Estimates, from a fitted model

Columns: ML-estimated band-gap energy [eV]; ML-estimated Debye temperature Θ_D [K]; ML-estimated fusion temperature [K]; ML-estimated modulus of compression [GPa]
In2Rb2SiS6: 3.2, 200, 1100, 21.6
Rb10Co4O9: 1.8, 200, 1000, 34.8
Sn3P3BrO: 1.3, 220, 890, 28.6
Eu0.75Tm0.25PO4: 3.4, 450, 1600, 128
Mo0.25W0.75O3: 2.6, 370, 1400, 91
NaCdP: 1.1, 290, 1100, 46.3
Fe2PN3: 1.5, 690, 1600, 202
Cd2CaN2: 1.2, 380, 1500, 106
K0.5Cs1.5MgEu3Se8 (P212121): 1.2, 170, 1300, 32.5
indium trichloride (InCl3): 5.1, 170, 680, 13.4
Cd0.51Mg0.49Se: 2.8, 210, 1500, 52
KBr0.5F0.5: 7.8, 230, 1000, 22.5
Cu0.3Sr0.7BiSeO: 1.0, 220, 1300, 60
GeSe3Sn: 1.6, 180, 880, 21.0
Zr0.75Hf0.25Cl4: 4.5, 170, 660, 12.3
CsPbBr2.8Cl0.2: 2.4, 120, 800, 15.5
W3NbRb3O13: 3.4, 290, 1300, 61
Cl3Cu: 1.8, 180, 390, 12.7
barium zirconium selenide (BaZrSe3): 1.1, 220, 1700, 61
LiBi3(BrO2)2: 3.0, 200, 1000, 49.6
PtSeS: 0.9, 230, 1200, 49.6
Cd3K2S8Si2: 3.3, 230, 1100, 29.2
Gd2Te2.97S0.03: 0.74, 200, 1700, 53
Ba3Dy2As4S16: 2.5, 230, 1100, 31.5